Estimated by a model fitted to DFT

Q: What does ML-estimated HSE06 give for Cl migration by the interstitial mechanism in HfSiO4 in I41/amd (zircon-type, charge +3)?
A: The migration barrier is 0.92 eV.

Task: estimate the ML-estimated HSE06 result for interstitial Li in the first coordination shell of Sc substituting for Cd in zinc-blende CdTe in F-43m.
Answer: binding energy (positive if they attract) (between neutral defects) -0.3 eV

Task: estimate the ML-predicted HSE06 result for Ca at a Si site next to an Y_Zr substitution in zircon (ZrSiO4).
Answer: binding energy evaluated at the valence band's top 0.41 eV

Task: estimate the surrogate HSE06 result for La on the Ga site paired with Sn at a Ga site in monoclinic Ga2O3.
Answer: binding energy for La_Ga(0) + Sn_Ga(+1) → La_Ga–Sn_Ga(+1) -0.02 eV

Q: What does estimated HSE06 give for Mo interstitial [+1] in SnO (tetragonal)?
A: The hopping barrier for long-range diffusion is 1.09 eV.

Task: estimate the ML-estimated HSE06 result for migration of interstitial Bi in Al2O3 in R-3c (corundum, charge +3).
Answer: migration enthalpy 2.85 eV

Task: estimate the ML-HSE06 result for a Se_O substitution next to tungsten substituting for aluminum in rhombohedral perovskite LaAlO3 (remark: shallow levels aren't counted).
Answer: depth of the +5/+3 level below the CBM 4.55 eV

Q: What does ML-predicted HSE06 give for the nearest-neighbour configuration of Zn at a site normally held by Si and the Ge_Si substitutional defect in low quartz (SiO2) (remark: shallow levels aren't counted)?
A: The E_C − ε(+1/0) is 7.27 eV.

Q: What does ML-estimated HSE06 give for Co on the Si sublattice directly beside substitutional Sn on the C site in 4H-SiC (remark: shallow levels aren't counted)?
A: The transition level for +2/+1 relative to the VBM is 0.14 eV.

Q: What does ML-predicted HSE06 give for Lu on Hf's site next to W on Hf's site in polar orthorhombic HfO2?
A: The binding energy in the neutral charge state is 3.15 eV.

Q: What does ML-predicted HSE06 give for a complex of boron substituting for zirconium and substitutional sodium on the hafnium sublattice in HfZrO4 in Pc (an ordered alloy) (remark: shallow levels aren't counted)?
A: The transition level for -1/-2 relative to the VBM is 1.41 eV.

Task: estimate the estimated r2SCAN result for diffusing P interstitials, q = +3 in In2O3 (bixbyite).
Answer: activation energy for migration 1.59 eV